compound & space group & functional & shear modulus [GPa] \\
\hline
Lu15ScO16Se8 & Cm & ML-r²SCAN & 55 \\